Surrogate-model predictions for materials that may not exist (not calculations):

With ML-r2SCAN+rVV10, we obtain for amorphous Au91B9 oxide (remark: a learned potential made the glass) a density (d) of 8.40 g/cm³.
With ML-r²SCAN, we obtain for melt-quenched amorphous Ca$_{71}$Ti$_{19}$Mg$_5$W$_5$ (remark: a learned potential made the glass) a density (d) of 2.19 g/cm³.
Calculations on melt-quenched amorphous Zr$_{71}$La$_{22}$Cr$_7$ with ML-r²SCAN (remark: a learned potential made the glass) yield a density (d) of 6.45 g/cm³.
Calculations on glassy Ge$_3$Ga$_{65}$Se$_{32}$ with ML-r2SCAN+rVV10 (remark: a learned potential made the glass) yield a density (d) of 5.11 g/cm³.